A fitted model's guesses for real and hypothetical materials (not simulated directly).

At the ML-r2SCAN level, Bi3ClTe4 in I-4 shows a static dielectric constant of 55.3. According to ML-r2SCAN on a learned potential's paths, Na migration by the interstitial mechanism in Na2SiS3 in Cmc21 (charge: 1, path: the easiest) has a migration barrier of 0.15 eV. At the ML-r2SCAN+U+rVV10 level, MnGeBO5 in Pnma shows a predicted band gap of 1.93 eV. At the ML-r2SCAN level, FePt3Ru8ZnZr3 in Fm-3m shows a formation energy of -0.40 eV per atom. According to ML-r2SCAN, the (102) surface of KGaI4 in I-4 has an ionization energy of 6.58 eV. According to ML-r2SCAN with HSE06 band edges, the V_Ge defect in Ag2CdGeSe4 in P-6c2 (remark: further charges may be stable) has a transition level above valence band (+1/0) of 0.46 eV. According to ML-r2SCAN, H16N41Na43 glass (2.489 g/cm3) (remark: a learned potential made the glass) has a static dielectric constant of 10.6. According to ML-r2SCAN, Ag12Al3Mg in P4/mmm has a plasma frequency of 7.65 eV. At the ML-r2SCAN level, the (0001) FeSe6Sn3 surface in P-31c shows a work function of 5.02 eV. At the ML-r2SCAN+rVV10 level, CaH20O8Si34 in P-1 shows an electron effective mass of 1.26 electron masses. At the ML-r2SCAN+rVV10 with HSE06 band edges level, a film of TiN (100) on Cu2CdGeTe4 (001) (remark: this method failed a lab check) shows an electron barrier of -0.04 eV. At the ML-r2SCAN+rVV10 level, the (201) Ba3RbTe4 surface in Cmmm shows a surface energy of 0.36 J/m². According to ML-r2SCAN+rVV10 with HSE06 band edges, P42/nmc ZrO2(001) on P41212 TeO2(100) has a valence offset (film less substrate) of -1.42 eV. According to ML-r2SCAN with hybrid band edges, the interface between amorphous Be0.7Zr0.3O1.3 and 4H-SiC (remark: a learned potential made the glass; this method failed a lab check) has an electron barrier of 1.09 eV. At the ML-r2SCAN level, TeW3 in Fm-3m shows a plasma frequency of 4.69 eV. At the ML-r2SCAN with hybrid band edges level, the interface between amorphous Ho2Hf2O7 and SiGe3 (remark: a learned potential made the glass; this method failed a lab check; 4f levels left out) shows an electron barrier of 2.43 eV. According to ML-r2SCAN, F8Fr3Na2Rh in Cm has a hole mass of 41 m_e. According to ML-r2SCAN+rVV10, the O-terminated delafossite-structured PtCoO2 (01−11)–Cr (110) interface (remark: this method failed a lab check) has a work of separation of 3.65 J/m². At the ML-r2SCAN+rVV10 level, NaPSn in P2_1/c shows an electron effective mass of 0.34 electron masses. At the ML-r2SCAN level, the (001) Cu4Ni5 surface in I4/mmm shows a surface energy of 2.10 J/m². At the ML-r2SCAN level, the (111) FeIr3 surface in Fm-3m shows a surface energy of 2.45 J/m². At the ML-r2SCAN level, AlCaSiZn2 in Imm2 shows a formation energy of -0.36 eV per atom. According to ML-r2SCAN, the (20-1) As3Hf6Ti surface in P2_1/m has a surface energy of 1.66 J/m². At the ML-r2SCAN level, an isolated Co solute atom in fcc Zn shows a heat of solution from its element of 0.34 eV. At the ML-r2SCAN level, Cu6Pd16Sb3Sr in Pmc2_1 shows a shear modulus of 42.0 GPa. According to ML-HSE06, CHf2PtSb2 in I-42d has an electronic permittivity of 15.6. According to ML-r2SCAN, amorphous Si53Y25Sr22 oxynitride with 32% N (remark: a learned potential made the glass) has a formation energy of -2.63 eV/atom. At the ML-r2SCAN level, amorphous Si59Sr37Sc4 oxide (remark: a learned potential made the glass) shows a formation energy of -3.13 eV/atom. According to ML-r2SCAN, Be2GeS4 in F-43m has a bulk modulus of 78 GPa. At the ML-r2SCAN+rVV10 level, PtGe2 (101) on a KPrO2 (10-14) substrate (remark: this method failed a lab check) shows a work of separation of 0.97 J/m². According to ML-r2SCAN, the crystalline Cr3Zn–amorphous ZrO2 interface (remark: a learned potential made the glass; this method failed a lab check) has an effective work function of 3.96 eV. According to ML-r2SCAN+rVV10, the (10-1) Cs6Mg6MnSe4Te6 surface in P2_1/c has an ionization energy of 3.35 eV.